Estimates for ideal, clean interfaces

## TiO₂(100) [P4₂/mnm] covered by rhombohedral HgIn(112̄0)
ML-estimated r2SCAN+rVV10 results
remark: this method failed a lab check: work of separation
work of separation: 0.65 J/m²

## Ama2 Sr2GeSe4(010) on Cmcm CaPtO3(110)
ML-estimated r2SCAN+rVV10 results
work of separation: 1.37 J/m²

## cubic Mg₂Si(111) covered by hexagonal NbB₂(101̄1)
ML-estimated r2SCAN+rVV10 results
remark: this method failed a lab check: work of separation
work of separation: 1.31 J/m²

## MAX-phase V₂GaC(0001) covered by trigonal Ta₂C(101̄0)
ML-estimated r2SCAN+rVV10 results
work of separation: 6.13 J/m²

## Fm-3m Co2MnSn(100) on P-42m AgIn5Se8(001)
ML-estimated r2SCAN+rVV10 results
remark: this method failed a lab check: work of separation
work of separation: 1.93 J/m²

## rock-salt NbN(100) covered by hexagonal Tm(101̄1)
ML-estimated r2SCAN+rVV10 results
work of separation: 2.93 J/m²

## Cu3Au-type NbIr₃(110) covered by Cu3Au-type HfIr₃(111)
ML-estimated r2SCAN+rVV10 results
work of separation: 5.12 J/m²

## 3C-Ag(110) covered by orthorhombic ZrGe₂(001)
ML-estimated r2SCAN+rVV10 results
work of separation: 1.67 J/m²